Neural-network predictions for real and hypothetical materials (not calculations)

Task: estimate the ML-r2SCAN with HSE06's shift result for a-In18Se32Ga50 (remark: a learned potential made the glass; this method failed a lab check).
Answer: predicted band gap energy by the Tauc method 0.7 eV

Task: estimate the ML-r2SCAN+rVV10 result for cubic BaF2(111) on a cubic InP(111)B substrate (remark: this method failed a lab check).
Answer: W_sep 0.5 J m⁻²

Task: estimate the ML-r2SCAN+rVV10 result for the neutral O vacancy (VO) in Ti8NiMn3O12 (P2) (O-rich limit).
Answer: energy of formation 5.3 eV

Q: What does ML-r2SCAN with HSE06 band edges give for Pb on Bi's site in Bi12SiO20 (I23) (in the growth that favours it most) (remark: further charges may be stable)?
A: The defect formation energy at mid-gap is 0.2 eV.

Q: What does ML-r2SCAN give for La3Ga5O12 (Ia-3d) (remark: without LO-TO splitting)?
A: The highest Γ-point phonon frequency is 706 1/cm.

Q: What does ML-DD-r2SCANH with spin-orbit coupling give for Mn4TeSeO8 (P-4)?
A: The predicted band gap E_g is 3.3 eV.

Task: estimate the ML-r2SCAN result for CaTaGe4W (I4mm).
Answer: electron-phonon resistivity at 300 K 46 μΩ-cm

Task: estimate the ML-r2SCAN+rVV10 result for I41/amd YVO4(100) on F-43m ZnS(110), fit 2 (remark: this method failed a lab check).
Answer: W_sep 0.6 J m⁻²